Estimated by a model fitted to DFT

ML-estimated HSE predicts that a pair made of Be replacing Hf and a vacancy on the O sublattice in monoclinic HfO2 has a binding energy (positive if they attract) (Fermi level at the host's own trapped hole's level) of 0.93 eV.